Within ML-DFT-PBEsol, La6AgAl5 in Cmmm is found to have an estimated band gap of 0.00 eV.

Within ML-r²SCAN+rVV10 with HSE06 band edges, the Bi(0001)/ZrO2(−111) (baddeleyite type) interface is found to have an electron barrier of 1.51 eV.

Within ML-r²SCAN+rVV10, Ba2GeSbSe5 in Cmc2_1 is found to have an energy of formation of -1.25 eV per atom.

The (001) surface of La8Zn7In in P4/ncc was studied in ML-BEEF-vdW, on RPBE's structures, where its adsorption energy of O by BEEF-vdW equals -2.55 eV.